# Surrogate-model predictions for real and hypothetical materials

Within ML-HSE06 hybrid DFT, Se on Na's site in Na2CoSe2 (space group Ibam) (remark: further charges may be stable) is found to have an acceptor level (0/−) above E_v of 1.13 eV.
Within ML-r2SCAN meta-GGA, In2Ra3N4 (space group Pnna, no. 52) is found to have an average LTC at room temperature excluding isotope scattering, from r2SCAN Boltzmann transport calculations of 1.08 W m⁻¹ K⁻¹.
CaRaH4 (space group P4/mmm, no. 123) was studied in ML-r2SCAN meta-GGA, where its electronic dielectric permittivity ε_el (r2SCAN meta-GGA) equals 3.91.
Ba-site vanadium in RhLaBa3O6 (space group R-3c, no. 167) was studied in an ML model of the study of a defect (r2SCAN, against HSE06's band edges) (remark: further charges may be stable), where its ΔH_f of the defect at E_F = E_VBM + E_g/2 in its most favorable growth limit equals 3.89 eV.
glassy silicon aluminum yttrium oxynitride (Si0.36Al0.35Y0.29O1.12N0.373) was studied in an ML model of a learned potential, where its volumetric mass density equals 3.61 g/cm^3.
Within ML-r2SCAN+rVV10, CdTl2Be4Sr2Te8 (space group P-1, no. 2) (remark: without LO-TO splitting) is found to have a highest optical phonon frequency at Γ of 519 cm^-1.
Within ML-r2SCAN+rVV10, Ga5As3S3 (space group Cm, no. 8) is found to have a B_0 of 56 GPa.
Within ML-r2SCAN+rVV10, Ti3H19NNa2O12P2 (space group P-1) is found to have a hole effective mass of 19.9 m_e.
the VS2/1L SnO contact was studied in ML-r2SCAN+rVV10, where its unrelaxed interfacial cleavage energy equals 0.26 J/m2.
Within ML-r2SCAN+rVV10, monolayer PtTe2 on WSi2(110) is found to have an unrelaxed interfacial cleavage energy of 1.37 J/m2.
A (110)-oriented surface of PORu (space group I212121, no. 24) was studied in ML-r2SCAN meta-GGA, where its surface formation energy equals 0.90 J/m2.
SnTi5Te8 (space group C2/m) was studied in ML-r2SCAN+rVV10, where its Drude plasma frequency equals 1.37 eV.
4H-SiC(0001) with an Ir2P overlayer was studied in ML-r2SCAN meta-GGA, where its specific interfacial energy equals 1.00 J/m2.
The (130) surface of CrMnB3 (space group Cmcm) was studied in ML-RPBE, where its HCOO adsorption energy (RPBE) equals -1.19 eV.
Ag10RbCsTe3Se3 (space group R3, no. 146) was studied in ML-r2SCAN and r2SCAN+rVV10, where its ion-clamped dielectric constant equals 9.1.
Within ML-HSE06 hybrid DFT, a (10-1)-oriented surface of Sn4Gd2O11 (space group C2/c, no. 15) (from the bulk band edges) is found to have a valence band maximum below the vacuum level of 8.05 eV.